README: all listed values are machine-learned estimates of what the stated method would give and should not be cited as calculations or measurements. Some random noise has been added.

Checked the ML-predicted r2SCAN segregation energy (dopant energy at the best interface site minus that inside the semiconductor) for substitutional Ge on the Si site at the interface between YGe and Si(001) (remark: an idealized interface) and got -0.4 eV.
The predicted defect-pair binding energy for one Ag atom in place of a host Ge atom directly beside Ru at an interstitial site in Ge (Fd-3m) (remark: all defects neutral), using ML-predicted HSE06, is 1.5 eV.
ML-predicted HSE06 | Y on a host lattice site immediately neighbouring vanadium at a site normally held by Ge in Ge (remark: all defects neutral) | defect-pair binding energy | about 2.50 eV
For the interface segregation energy (referenced to the dopant inside the semiconductor, negative if the best interface site attracts it) of the Gd3Si5/Ge(110) heterointerface hosting P substituting for Ge (remark: an idealized interface), ML-predicted r2SCAN yields about -1.35 eV.
If ML-predicted r2SCAN is used for In at a site normally held by Ge in the interfacial region of amorphous HfO2/Ge(001) (remark: an idealized interface; a learned potential made the glass), the resulting segregation energy (minimum dopant energy over interface sites minus its energy within the semiconductor) is -1.0 eV.
The ML-predicted HSE06 value of the binding energy (neutral pair relative to its separate neutral parts, positive if bound) for β-Ga2O3 with the As_Ga substitutional defect sitting right next to a single F interstitial is about 3.7 eV.
The ML-predicted HSE06 functional places the defect-defect binding energy for an extra Nb atom between lattice sites next to substitutional P on the Ge site in germanium (remark: all defects neutral) at 0.8 eV.
